According to ML-r2SCAN+rVV10 with HSE06 band edges, I4/mmm Ba4Sb2O(101) grown on C2/m Ca3V2O8(11-2) has a valence offset (film less substrate) of 4.23 eV.
At the ML-DFT (PBEsol) level, C1 Co3 Ni3 (No. 162) shows a phonon-limited resistivity at 300 K of 35.7 μΩ cm.
According to ML-DFT (r2SCAN), the point defect V_Sc (q = 0) in Ba4 Sc2 Se13 Sn2 Zn2 (No. 43) (Sc-rich) has a formation energy of 7.26 eV.
At the ML-DFT (r2SCAN) level, Ga1 Rh1 Sr1 Zn2 (No. 123) shows a predicted band gap of 0.00 eV.
At the ML-DFT (r2SCAN) level, Ga2 Gd8 Ge1 (No. 12) shows a plasma frequency of 1.73 eV.
At the ML-DFT (r2SCAN) level, Ge1 Te15 Zr8 (No. 12) shows a bulk modulus of 25.0 GPa.
At the ML-DFT (r2SCAN) level, the (0 1 0) face of N1 Na1 O1 Si1 (No. 29) shows an ionization energy of 3.65 eV.
According to ML-DFT (r2SCAN), Ba3 O9 Ti2 (No. 167) has a shear modulus of 38.1 GPa.
At the ML-DFT (r2SCAN) level, Ge3 In8 Pd12 Sb1 (No. 63) shows a formation energy of -0.49 eV/atom.
According to an ML model of the study of a defect (r2SCAN+rVV10, against HSE06's band edges), the point defect F_i in In1 S3 Sc1 (No. 36) (remark: further charges may be stable) has a defect's formation energy in mid-gap, under the growth that favours it of 0.99 eV.
At the ML-r2SCAN+U and HSE06 level, Na2Si2O5 (P21) shows a static dielectric constant of 5.06.
At the ML-r2SCAN+rVV10 level, non-crystalline SiO2-Y2O3-CaO-Na2O (molar ratio 78.9:11.4:6.9:2.9) (remark: a learned potential made the glass) shows a formation energy of -3.16 eV/atom.
According to ML-r2SCAN with hybrid band edges, the amorphous TmGaO3/monolayer MoS2 heterojunction (remark: a learned potential made the glass; this method failed a lab check; 4f levels left out) has an electron barrier of 1.97 eV.
At the ML-r2SCAN+rVV10 level, the (10-13) face of Nb3 Te15 Ti2 (No. 188) shows a work function of 4.85 eV.
According to ML-hybrid DFT (HSE06), Al2 As2 Cs2 O9 (No. 2) has a predicted band gap of 5.84 eV.
According to ML-hybrid DFT (HSE06), the point defect Fe_O in Al4 Ga6 O15 (No. 146) (remark: further charges may be stable) has a transition level above valence band (0/-1) of 4.41 eV.